Estimated by a model fitted to DFT

Within surrogate r²SCAN+rVV10, C2/m TaAs2(20-1) on Pm-3m LaPb3(100) is found to have an interfacial work of separation of 1.93 J m-2.
Within surrogate r²SCAN+rVV10, an orthorhombic SrSnO3(001)/tetragonal LaCuOSe(102) junction is found to have an interfacial work of separation of 1.21 J m-2.